Estimated by a model fitted to DFT

Task: estimate the ML-predicted r2SCAN+rVV10 result for I4/mcm Zr2Ni(101) on Fm-3m PbSe(110) (remark: this method failed a lab check: work of separation).
Answer: work of separation 2.6 J/m²

Q: What does ML-predicted r2SCAN+rVV10 give for Fd-3m Si(111) on Cmc21 Al4CO4(110)?
A: The work of separation is 1.3 J/m².

Q: What does ML-predicted r2SCAN+rVV10 give for monoclinic SrBi2O4 (100) on top of orthorhombic BaCeO3 (001)?
A: The work of separation is 0.5 J/m².

Task: estimate the ML-predicted r2SCAN+rVV10 result for P4/nmm BaHI(001) on R-3m ScAlCO(01-12).
Answer: work of separation 0.3 J/m²